# A fitted model's guesses for possibly hypothetical materials (not first-principles results)

We ran ML-HSE06 + SOC on Al0.75Ga0.25As/In0.125Al0.875As0.625P0.375 on GaAs(001) (remark: this method failed a lab check) and found that its CBO (In0.125Al0.875As0.625P0.375 − Al0.75Ga0.25As) is -0.20 eV.